# Machine-learning estimates

We ran ML-DFT-r2SCAN on BaCu6P4 [I4/mmm] and found that its shear modulus μ is 39.1 GPa.
We ran ML-DFT-r2SCAN on Ca$_{2}$V$_{18}$Ge$_{4}$Ru$_{5}$Rh$_{17}$ [P2/m] and found that its shear modulus μ is 84 GPa.
When Ni$_{4}$O$_{3}$ [Pm$\bar{3}$m] is calculated with ML-DFT-PBEsol, the shear modulus μ is 67 GPa.
When TaNb$_{14}$Sn [P4/mmm] is calculated with ML-DFT-r2SCAN, the shear modulus μ is 37.3 GPa.